Estimates for ideal, clean interfaces

* ThNi2(10-11) covered by Nb2GaC(0001): ML-r2SCAN+rVV10 work of separation 3.87 J/m2
* NiS(11-20) covered by Ti3SiC2(0001): ML-r2SCAN+rVV10 work of separation 4.03 J/m2
* SiTe2(0001) covered by ZrSi(001): ML-r2SCAN+rVV10 work of separation 1.59 J/m2
* Pt5Se4(001) covered by Mg(0001): ML-r2SCAN+rVV10 work of separation 1.88 J/m2
* hexagonal NbN(10-12) covered by Ta2C(01-11): ML-r2SCAN+rVV10 work of separation 3.72 J/m2
* La(111) on N-ended TaN(10−12) (tungsten carbide structure): ML-r2SCAN+rVV10 (remark: this method has passed no lab check, and failed one on pairs that react) work of separation 3.26 J/m2
* Sc3InN(110) covered by RhSi(110): ML-r2SCAN+rVV10 work of separation 3.06 J/m2
* film of Pb(111) on CeO2(110): ML-r2SCAN+rVV10 (remark: this method failed a lab check: a work of adhesion's change between two substrates) work of separation 0.92 J/m2
* Fm-3m YN(100) on Fm-3m PbSe(100): ML-r2SCAN+rVV10 work of separation 0.65 J/m2
* film of Ga(010) on CoSi2(111): ML-r2SCAN+rVV10 (remark: this method has passed no lab check, and failed one on pairs that react) work of separation 2.57 J/m2
* film of CuPd(110) on PdSi(111): ML-r2SCAN+rVV10 (remark: this method has passed no lab check, and failed one on pairs that react) work of separation 3.12 J/m2
* YAlO3(001) covered by TiGa3(112): ML-r2SCAN+rVV10 (remark: this method failed a lab check: work of separation) work of separation 1.28 J/m2
* Ir(100) covered by Nb3B4(101): ML-r2SCAN+rVV10 work of separation 5.81 J/m2
* Rb2TeCl6(111) covered by BeS(111)A: ML-r2SCAN+rVV10 work of separation 0.47 J/m2
* Hf3Te2(001) covered by SrTl(100): ML-r2SCAN+rVV10 work of separation 1.01 J/m2
* B6P(10-11) covered by Zn2SnO4(010) [spinel (110)]: ML-r2SCAN+rVV10 work of separation 3.27 J/m2
* RbCl(100) covered by PaIr3(100): ML-r2SCAN+rVV10 (remark: this method failed a lab check: work of separation) work of separation 0.48 J/m2
* TaAs(103) covered by hexagonal NbN(10-10): ML-r2SCAN+rVV10 work of separation 1.06 J/m2
* film of Ru(0001) on Mo2C(101): ML-r2SCAN+rVV10 (remark: this method has passed no lab check, and failed one on pairs that react) work of separation 4.56 J/m2
* Na(110) covered by hexagonal NbN(10-11): ML-r2SCAN+rVV10 work of separation 1.13 J/m2
* P-31m Li2ZrF6(10-10) on Pnma Ca2SiO4(100): ML-r2SCAN+rVV10 work of separation 0.76 J/m2
* ferroelectric orthorhombic HfO2(110) covered by TiSe(10-10): ML-r2SCAN+rVV10 (remark: this method failed a lab check: work of separation) work of separation 0.88 J/m2
* R-3m HgIn(10-14) on Pmn21 WTe2(001): ML-r2SCAN+rVV10 work of separation 0.57 J/m2
* Cu(110) covered by Ru(0001): ML-r2SCAN+rVV10 work of separation 3.64 J/m2